Values estimated by a neural network.

With ML-r2SCAN with HSE06 band edges, we obtain for a VB2/InAlP2(001) stack (remark: this method failed a lab check) an electron barrier of 1.05 eV.
With ML-r2SCAN with HSE06 band edges, we obtain for an InP3/c-BN(110) stack (remark: this method failed a lab check) an electron barrier of 2.87 eV.
Calculations on a Zr2Ga/GaP(100) stack with ML-r2SCAN with HSE06 band edges (remark: this method failed a lab check) yield an electron barrier of 1.03 eV.
Calculations on a NbSn2/GaAs(110) stack with ML-r2SCAN with HSE06 band edges (remark: this method failed a lab check) yield an electron barrier of 0.73 eV.
With ML-r2SCAN with HSE06 band edges, we obtain for TiS on InGaP2(001) (remark: this method failed a lab check) an electron barrier of 0.86 eV.
Calculations on a ZrBi/GaSb(100) stack with ML-r2SCAN with HSE06 band edges (remark: this method failed a lab check) yield an electron barrier of 0.28 eV.
Calculations on Mo3Ge on 4H-SiC(0001) with ML-r2SCAN with HSE06 band edges (remark: this method failed a lab check) yield an electron barrier of 1.12 eV.
Calculations on a NiB/c-BN(001) stack with ML-r2SCAN with HSE06 band edges (remark: this method failed a lab check) yield an electron barrier of 3.16 eV.
Calculations on an AuGa2/AlP(110) stack with ML-r2SCAN with HSE06 band edges (remark: this method failed a lab check) yield an electron barrier of 0.96 eV.
With ML-r2SCAN with HSE06 band edges, we obtain for a NiP3/AlGaAs2(001) stack (remark: this method failed a lab check) an electron barrier of 0.90 eV.
With ML-r2SCAN with HSE06 band edges, we obtain for a Ti3Ir/InP(110) stack (remark: this method failed a lab check) an electron barrier of 0.30 eV.
With ML-r2SCAN with HSE06 band edges, we obtain for a La/c-BN(110) stack (remark: this method failed a lab check) an electron barrier of 2.59 eV.
Calculations on ScGa3 on ZnSe(001) with ML-r2SCAN with HSE06 band edges (remark: this method failed a lab check) yield an electron barrier of 0.65 eV.
Calculations on a PdSb/Si(110) stack with ML-r2SCAN with HSE06 band edges (remark: this method failed a lab check) yield an electron barrier of 0.65 eV.
Calculations on a ScCo/Si(100) stack, with Al segregation with ML-r2SCAN with HSE06 band edges (remark: this method failed a lab check) yield an electron barrier of 0.25 eV.
Calculations on Pd3Sn on GaP(001) with ML-r2SCAN with HSE06 band edges (remark: this method failed a lab check) yield an electron barrier of 1.29 eV.
With ML-r2SCAN with HSE06 band edges, we obtain for a MgGa2/F-terminated diamond(111) stack (remark: this method failed a lab check) an electron barrier of 0.49 eV.
Calculations on Pd3Sn on Si(110), with segregated As with ML-r2SCAN with HSE06 band edges (remark: this method failed a lab check) yield an electron barrier of 0.43 eV.
With ML-r2SCAN with HSE06 band edges, we obtain for ErAu2 on AlGaN2(000-1) (remark: this method failed a lab check; 4f levels left out) an electron barrier of 2.02 eV.
Calculations on a NbCr2/SiGe(100) stack with ML-r2SCAN with HSE06 band edges (remark: this method failed a lab check) yield an electron barrier of 0.59 eV.
With ML-r2SCAN with HSE06 band edges, we obtain for a TaNi2/AlGaAs2(001) stack (remark: this method failed a lab check) an electron barrier of 0.95 eV.
With ML-r2SCAN with HSE06 band edges, we obtain for Rh2Ge on BP(110) (remark: this method failed a lab check) an electron barrier of 1.35 eV.
Calculations on a Ta3Sb/In2AsP(001) stack with ML-r2SCAN with HSE06 band edges (remark: this method failed a lab check) yield an electron barrier of 0.05 eV.
With ML-r2SCAN with HSE06 band edges, we obtain for a Ti3Ga/Ge(111) stack (remark: this method failed a lab check) an electron barrier of 0.49 eV.